Surrogate-model predictions

formula  functional  remark  work of separation [J/m²]
NiSb(0001) on Sb$_{2}$Te(0001)  ML-predicted r²SCAN+rVV10  -  1.69
YPd$_{3}$(110) on Bi$_{2}$MgO$_{6}$(110)  ML-predicted r²SCAN+rVV10  this method failed a lab check: work of separation  4.61
LiPb(01$\bar{1}$2) on TaN(10$\bar{1}$0) [P$\bar{6}$m2]  ML-predicted r²SCAN+rVV10  -  1.19
TiTc(100) on MoB(001)  ML-predicted r²SCAN+rVV10  -  5.91
SiSe$_{2}$(010) on AgIn$_{5}$Se$_{8}$(001)  ML-predicted r²SCAN+rVV10  -  0.28
As$_{2}$O$_{5}$(100) on BaMoO$_{4}$(001)  ML-predicted r²SCAN+rVV10  -  0.67
TaNi$_{3}$(010) on Ta(111)  ML-predicted r²SCAN+rVV10  -  5.76
Cr$_{2}$O$_{3}$(10$\bar{1}$1) on SrHfO$_{3}$(001)  ML-predicted r²SCAN+rVV10  -  1.88
Ni$_{3}$C(01$\bar{1}$2) on MgTe(11$\bar{2}$0)  ML-predicted r²SCAN+rVV10  this method failed a lab check: work of separation  1.64
Sc$_{5}$Ge$_{3}$(10$\bar{1}$0) on Sn(100)  ML-predicted r²SCAN+rVV10  -  2.09
Fm-3m SrSe(100) on Fm-3m K2S(111)  ML-predicted r²SCAN+rVV10  -  0.34
P63/mmc Tc(10-11) on I4/mmm Tb2O2Te(103)  ML-predicted r²SCAN+rVV10  this method failed a lab check: work of separation  1.92